## amorphous Al72Mg28 oxide
ML-r²SCAN results
remark: a learned potential made the glass
static relative permittivity: 8.7